Machine-learning estimates for materials that may not exist:

Calculations on Tl2HfCl2Br4 (C2/m) with ML-r2SCAN with spin–orbit coupling yield a valence spin splitting coefficient α of 0.0000 eV Å.
With ML-r2SCAN with spin–orbit coupling, we obtain for K₁₀Te₄Se (C2/m, #12) a valence spin splitting coefficient α of 0.0000 eV Å.
With ML-r2SCAN with spin–orbit coupling, we obtain for BaCs₁₈I₆Cl₁₄ (Pmna, #53) a valence spin splitting coefficient α of 0.0000 eV Å.
Calculations on Zn₄TeS₃ (P4̄3m, #215) with ML-r2SCAN with spin–orbit coupling yield a valence spin splitting coefficient α of 0.0784 eV Å.
With ML-r2SCAN with spin–orbit coupling, we obtain for InAsSe (P1̄, #2) a valence spin splitting coefficient α of 0.0000 eV Å.
With ML-r2SCAN with spin–orbit coupling, we obtain for Ca₂Ge₃S₈ (C2, #5) a valence spin splitting coefficient α of 0.0796 eV Å.
With ML-r2SCAN with spin–orbit coupling, we obtain for Ge₆H₆CdN₈O₄ (C2/c, #15) a valence spin splitting coefficient α of 0.0000 eV Å.
With ML-r2SCAN with spin–orbit coupling, we obtain for NiCa₂₅S₂₄ (Immm, #71) a valence spin splitting coefficient α of 0.0000 eV Å.